Estimates for ideal, clean interfaces

Task: estimate the ML-estimated r²SCAN+rVV10 result for CuBSe2(101) deposited on BaSe(100).
Answer: separation work 0.83 J/m2

Q: What does ML-estimated r²SCAN+rVV10 give for Fe3Al(110) deposited on PdCoO2(01-12)?
A: The separation work is 3.54 J/m2.